Estimates from a network trained on simulations for known or invented materials (not first-principles results)

Q: What does an ML model of the study of adsorption in HSE06+D4 (starting from r2SCAN+rVV10's structures) give for the (010) surface of Y2SnP in Cmcm?
A: The E_ads(S) from HSE06+D4 is -2.48 eV.

Task: estimate the ML-r²SCAN result for a dilute Ge dopant in Ru in P63/mmc.
Answer: heat of solution with respect to the pure elemental solute 0.22 eV

Q: What does ML-r2SCAN+D4 give for Hf6Zr13N18 in P-1?
A: The shear elastic modulus is 155 GPa.

Q: What does ML-r2SCAN+rVV10 with HSE06 band edges give for CuPN2(110) [I-42d] deposited on Zr3GeO8(101) [I-42m]?
A: The valence-band offset (CuPN2 minus Zr3GeO8) is 2.44 eV.

Q: What does ML-r²SCAN give for Ca3(AlH4)3(AlO3) in Cmc21?
A: The effective mass of holes is 1.92 m0.

Q: What does ML-r²SCAN give for the interface between HfZn2 and N-terminated diamond(001)?
A: The interfacial energy is 1.75 J/m².

Task: estimate the ML-r2SCAN+rVV10 result for amorphous Si65Al23B12 oxynitride with 32% N (remark: a learned potential made the glass).
Answer: modulus of elasticity 123 GPa

Task: estimate the ML-r2SCAN+rVV10 with HSE06 band edges result for Pm-3m FeCo(110) on I-42d CaGeN2(001) (remark: this method failed a lab check).
Answer: ΦBn 2.39 eV

Task: estimate the ML-r²SCAN result for Sn3Mn in contact with Al2O3 (remark: a learned potential made the glass).
Answer: work of adhesion Wad for rigid separation 0.37 J/m²

Task: estimate the ML-r²SCAN result for amorphous Se58In35Ti7 (remark: a learned potential made the glass).
Answer: static k value 19.3

Q: What does ML-HSE06 + spin-orbit coupling give for In0.1875Ga0.8125As0.5625P0.4375/AlAs on InP(110) (remark: this method failed a lab check)?
A: The conduction-band offset (AlAs minus In0.1875Ga0.8125As0.5625P0.4375) is 0.61 eV.

Task: estimate the ML-r²SCAN result for a dilute Si solute in Hf in P63/mmc.
Answer: heat of solution with respect to the pure elemental solute -0.59 eV

Task: estimate the ML-r²SCAN result for a (102)-oriented Hf3ZrSe2 surface in Pm.
Answer: ΔE_H* (r2SCAN) -1.27 eV

Q: What does ML-r2SCAN+rVV10 with HSE06 band edges give for the TaN(100)/1L α-In2Se3 (tetrahedral In down) junction (remark: this method failed a lab check)?
A: The ΦBn is 0.15 eV.

Task: estimate the ML-r²SCAN result for a dilute Ir solute in Mn in I-43m.
Answer: heat of solution with respect to the pure elemental solute -1.19 eV

Q: What does ML-r²SCAN give for a (100)-oriented Na2Zr6TiO16 surface in P21/m?
A: The valence band maximum below the vacuum level is 5.55 eV.

Task: estimate the ML-HSE result for an O vacancy defect in Ga6SnIO13F3 in P-3 (remark: further charges may be stable).
Answer: transition level ε(0/-) measured from the VBM 2.86 eV

Task: estimate the ML-r2SCAN+rVV10 result for Bi2In4Se9 in Ima2 (temperature: 300 K).
Answer: isotopically pure lattice thermal conductivity 0.48 W m-1 K-1

Q: What does ML-HSE give for MgMo3Te4 in P-1?
A: The predicted VBM–CBM gap is 1.12 eV.

Task: estimate the ML-r²SCAN result for a (332)-oriented GdIn3O6 surface in Ia-3.
Answer: valence band maximum below the vacuum level 5.64 eV

Task: estimate the ML-HSE result for a (13-1)-oriented PbMoO4 surface in P-1 (from the bulk band edges).
Answer: valence band maximum below the vacuum level 7.30 eV

Task: estimate the ML-r2SCAN with HSE06 band edges result for Be on Al's site in Al4C3 in R-3m (remark: further charges may be stable).
Answer: transition level ε(0/-) measured from the VBM 0.06 eV

Task: estimate the ML-r2SCAN+rVV10 with HSE06 band edges result for Li on Ca's site in CaY3HfHSe8 in P21/c (remark: further charges may be stable).
Answer: transition level ε(0/-) measured from the VBM 0.21 eV

Q: What does ML-r²SCAN give for a (111)-oriented La5Ge4Al surface in P4/mmm?
A: The surface energy is 0.84 J/m².